Estimates for ideal, clean interfaces

We ran estimated r2SCAN+rVV10 on P4/mbm V3B2(100) on P21/c TlAsS2(001) (remark: this method failed a lab check: work of separation) and found that its work of separation is 3.33 J m-2.
We ran estimated r2SCAN+rVV10 on Cu(100) deposited on FeAl6(100) and found that its work of separation is 2.78 J m-2.